Machine-learning estimates (not simulated directly)

ML-HSE06 with spin–orbit coupling gives the In0.3125Al0.4375Ga0.25N–Al0.9375Ga0.0625N heterointerface, strained to AlN (10−10) (remark: this method failed a lab check) a band offset CBM(Al0.9375Ga0.0625N) − CBM(In0.3125Al0.4375Ga0.25N) of 1.6 eV.